# Machine-learning estimates for possibly hypothetical materials (not simulated directly)

According to ML-r2SCAN with HSE06 band edges, interstitial P in AgSi2BP4 (I-42m) (remark: further charges may be stable) has an ε(+1/0) − Ev of 0.48 eV.
At the ML-HSE06 level, Mn_Zn in schafarzikite-type ZnSb2O4 (remark: further charges may be stable) shows an ε(+1/0) − Ev of 1.46 eV.
At the ML-r2SCAN+rVV10 with HSE06 band edges level, Ge on Ga's site in ZnGa2Se4 (P21/m) (remark: further charges may be stable) shows an ε(+1/0) − Ev of 1.47 eV.
At the ML-r2SCAN+rVV10 with HSE06 band edges level, N_O in cesium lithium oxide (CsLiO) (I4/mmm) (remark: further charges may be stable) shows an ε(+1/0) − Ev of 0.99 eV.
At the ML-r2SCAN with HSE06 band edges level, N_As in NaW2O5(AsO4) (P2_12_12_1) (remark: further charges may be stable) shows an ε(+1/0) − Ev of 1.45 eV.
At the ML-HSE06 level, K_Ba in barium yttrium gallium telluride (Ba2YGaTe5) (Cmc2_1) (remark: further charges may be stable) shows an ε(+1/0) − Ev of 0.02 eV.
At the ML-HSE06 level, Cd_Ag in AgCuCdGeS4 (I-4) (remark: further charges may be stable) shows an ε(+1/0) − Ev of 1.53 eV.
At the ML-DD-RSH-CAM level, Ca_Mg in calcium magnesium oxide (Ca3MgO4) (Pmmm) (remark: further charges may be stable) shows an ε(+1/0) − Ev of 1.32 eV.
According to ML-r2SCAN with HSE06 band edges, As_S in calcium silver bismuth sulfide (Ca2AgBiS4) (Fmm2) (remark: further charges may be stable) has an ε(+1/0) − Ev of 0.05 eV.
At the ML-DD-RSH-CAM level, V_O in KLa3Y4P2O16 (C2) (remark: further charges may be stable) shows an ε(+1/0) − Ev of 5.68 eV.
At the ML-HSE06 level, Be_i in Be3Zn9H12C12O16 (Pmn2_1) (remark: further charges may be stable) shows an ε(+1/0) − Ev of 3.17 eV.
According to ML-HSE06, As_i in beryllium tin arsenide (BeSnAs2) (I-42d) (remark: further charges may be stable) has an ε(+1/0) − Ev of 0.34 eV.
According to ML-DD-RSH-CAM, Na on Mg's site in Mg3Se2S (Cc) (remark: further charges may be stable) has an ε(+1/0) − Ev of 0.63 eV.
According to ML-HSE06, Cl_Se in Cu2CdSnSe3S (Cm) (remark: further charges may be stable) has an ε(+1/0) − Ev of 0.73 eV.
At the ML-HSE06 level, Cr_Ge in GeO2 (P3_221) (remark: further charges may be stable) shows an ε(+1/0) − Ev of 2.02 eV.
At the ML-r2SCAN with HSE06 band edges level, Fe on Zn's site in ZnS (P63mc) (remark: further charges may be stable) shows an ε(+1/0) − Ev of 0.98 eV.
According to ML-r2SCAN with HSE06 band edges, Si_B in KNa2BO3 (Pmmn) (remark: further charges may be stable) has an ε(+1/0) − Ev of 2.33 eV.
At the ML-r2SCAN with HSE06 band edges level, S_O in lithium oxide (Li2O2) (C2/m) (remark: further charges may be stable) shows an ε(+1/0) − Ev of 1.18 eV.
According to ML-DD-RSH-CAM, Ta_W in potassium niobium tungsten oxide (KNbWO6) (Ima2) (remark: further charges may be stable) has an ε(+1/0) − Ev of 1.90 eV.
According to ML-DD-RSH-CAM, Si_Ga in CuGa3As2Te2 (P-4m2) (remark: further charges may be stable) has an ε(+1/0) − Ev of 1.09 eV.
According to ML-HSE06, Cl_O in tin oxide (SnO2) (P4_2/mnm) (remark: further charges may be stable) has an ε(+1/0) − Ev of 2.85 eV.
According to ML-r2SCAN with HSE06 band edges, In on Y's site in Y2(CN2)3 (R-3c) (remark: further charges may be stable) has an ε(+1/0) − Ev of 0.67 eV.
At the ML-HSE06 level, Al_Mg in silver magnesium indium selenide (AgMg2InSe4) (Cm) (remark: further charges may be stable) shows an ε(+1/0) − Ev of 1.10 eV.
According to ML-DD-RSH-CAM, V_F in SrMgAsF (P4/nmm) (remark: further charges may be stable) has an ε(+1/0) − Ev of 2.16 eV.